* Au11HfPd in Pmmm: ML-DFT-r2SCAN plasma frequency 4.84 eV
* Bi3LuO6 in C222: ML-DFT-HSE06 estimated E_g 2.96 eV
* BrClHN3SSi5 in P21/c: ML-DFT-HSE06 estimated E_g 2.91 eV
* Rh in Fm-3m, Al at infinite dilution: ML-DFT-r2SCAN E_sol relative to the pure solute element -2.01 eV
* SiO2 in P3221, Ge on Si's site: ML-DFT-r2SCAN (remark: further charges may be stable) acceptor ionization energy (0/−1) 6.79 eV
* AlTi5Zn2 in I4/mmm: ML-DFT-r2SCAN plasma frequency 2.85 eV
* (111) S11Si4Sr2Zn7 surface in C2: ML-r2SCAN+rVV10 surface energy γ 0.70 J/m²
* ZnAs2(100)/CuGaS2(101) stack: ML-r2SCAN+rVV10 with HSE06 band edges barrier height for holes going from ZnAs2 to CuGaS2 0.78 eV